Surrogate-model predictions

Compound & Space group & Case & Theory & Migration barrier [eV] \\
\hline
Al2O3 & No. 12 & Sn interstitial migration, θ-phase, q = +2 & surrogate r²SCAN & 1.17 \\
ZrO2 & P21/c & Zn migration by the interstitial mechanism, monoclinic, charge 0 & ML-predicted r²SCAN & 2.1 \\
YF3 & No. 62 & vacancy-assisted diffusion of substitutional S on F sites, orthorhombic, q = +2 & ML-r²SCAN & 1.27 \\
C & No. 227 & B interstitial migration, diamond-cubic, q = +3 & surrogate r²SCAN & 1.43 \\